Rough figures, taken from calculations and perturbed at random

Within approximate HSE06, a complex of Hf-site Nb and Hf-site Al in monoclinic hafnia is found to have a transition level above valence band (-1/-2) of 4.65 eV.